## CsSbB<sub>2</sub>O<sub>6</sub> (Pmn2<sub>1</sub>)
ML-r2SCAN results
shear modulus μ: 37.5 GPa

## RbLuP<sub>2</sub>S<sub>6</sub> (C2)
ML-r2SCAN results
conduction-band effective mass: 1.33 mₑ

## BaSb<sub>2</sub> (P2<sub>1</sub>/c)
ML-HSE06 with spin-orbit coupling where it matters, over all directions results
conduction-band effective mass: 0.36 mₑ

## AuGeNbO<sub>5</sub> (P3), oxygen-site carbon
ML-HSE06 results
remark: further charges may be stable
(0/−1) acceptor level above the valence band: 0.90 eV

## Lu4N2Se3 (C2/m)
ML-r2SCAN results
effective mass (holes): 0.63 mₑ

## MgTiZn2B3 (P-3m1)
ML-r2SCAN results
formation enthalpy: -0.44 eV per atom

## Si0.8125Ge0.1875/Si0.875Ge0.125 on Ge(110)
ML-HSE06 with spin–orbit coupling results
remark: this method failed a lab check
valence band offset E<sub>v</sub>(Si<sub>0.8125</sub>Ge<sub>0.1875</sub>) − E<sub>v</sub>(Si<sub>0.875</sub>Ge<sub>0.125</sub>): 0.03 eV

## (110)-oriented Ca<sub>2</sub>MgCu<sub>2</sub>F surface (C2/m)
ML-r2SCAN results
electron work function: 2.71 eV

## TiAl(101)/SiO<sub>2</sub>(110) (rutile structure) interface
ML-r2SCAN+rVV10 with HSE06 band edges results
Schottky barrier to the conduction band: 3.37 eV

## Ge<sub>3</sub>Bi<sub>3</sub>Sb<sub>3</sub>Te<sub>10</sub>Se<sub>3</sub> (Cmc2<sub>1</sub>)
ML-r2SCAN+rVV10 results
shear modulus μ: 16.6 GPa

## TiZr2SbN (P4/mmm)
ML-r2SCAN+rVV10 results
incompressibility: 155 GPa

## chalcopyrite MgGeAs<sub>2</sub>(001) with an orthorhombic BaB<sub>2</sub>Se<sub>6</sub>(001) overlayer
ML-r2SCAN+rVV10 with HSE06 band edges results
valence band offset E<sub>v</sub>(BaB<sub>2</sub>Se<sub>6</sub>) − E<sub>v</sub>(MgGeAs<sub>2</sub>): -0.78 eV